Calculated results with some random noise added

crystal  space group  system  theory  remark  result
hexagonal La2O3  P-3m1  Al on La's site next to interstitial O  approximate HSE06  -  (+1/0) thermodynamic transition level above the valence band edge 0.98 eV
c-Si  -  C–N complex (C_Si–N_i)  approximate HSE06  -  pair binding energy (C_Si[0] + N_i[−1] ⇌ (C_Si–N_i)[−1], > 0 is attractive) 0.65 eV
2H-AlN  -  Hf–Hf complex (Hf_Al–Hf_Al)  approximate HSE06  -  pair binding energy (neutral pair from neutral constituents, > 0 is attractive) 1.24 eV
β-Ga2O3  C2/m, no. 12  Fe–Ge complex (Fe_Ga–Ge_Ga)  approximate HSE06  -  pair binding energy (Fe_Ga[+1] + Ge_Ga[+1] ⇌ (Fe_Ga–Ge_Ga)[+2], > 0 is attractive) -0.13 eV
orthorhombic Si2N2O  -  Zn diffusing interstitially, q=+2  approximate HSE06  -  migration energy barrier along the [0 0 1] direction 0.45 eV
ferroelectric orthorhombic HfO2  -  vacancy–H complex (V_O–H_i)  approximate HSE06  the atom fills the vacancy  pair binding energy (V_O[0] + H_i[+1] ⇌ (V_O–H_i)[+1], > 0 is attractive) 2.13 eV
α-GaN  -  Fe–O complex (Fe_Ga–O_N)  approximate HSE06  -  pair binding energy (E_F at midgap, > 0 is attractive) -0.07 eV
alpha-CaF2  -  vacancy–vacancy complex (V_Ca–V_F)  approximate HSE06  the host may rearrange around v_Ca–v_F(+2); a lower state of v_Ca–v_F(+2) may be missing; the host may rearrange around v_Ca(+1); a lower state of v_Ca(+1) may be missing  pair binding energy (V_Ca[+1] + V_F[+1] ⇌ (V_Ca–V_F)[+2], > 0 is attractive) -0.33 eV